Estimates, from a fitted model

# ML-estimated Debye temperature [K]; ML-estimated bulk modulus K [GPa]
Cu2Cd3MgGd4S12: 254 72
P213 TiW2O8: 338 82
NiSn4: 232 73
Zr5Ge2.55Ru0.45: 327 124
Ni0.8415Mn0.0085V2S4 (nickel manganese vanadium sulfide): 384 92
YSi4Rh4: 459 189
VBPt: 437 267
Nd2Os2O7 (neodymium osmium oxide): 425 181